Learned estimates of DFT results for known or invented materials

Task: estimate the ML-r²SCAN with HSE06 band edges result for a Ta2B contact to AlP (110) (remark: this method failed a lab check).
Answer: n-type SBH 0.54 eV

Task: estimate the ML-r²SCAN with HSE06 band edges result for a BePd contact to Si (111), with interfacial O (remark: this method failed a lab check).
Answer: n-type SBH 0.57 eV

Q: What does ML-r²SCAN with HSE06 band edges give for IrGa on Ge(110) (remark: this method failed a lab check)?
A: The n-type SBH is 0.58 eV.

Task: estimate the ML-r²SCAN with HSE06 band edges result for a LaOs2 contact to InAlP2 (001) (remark: this method failed a lab check).
Answer: n-type SBH 0.78 eV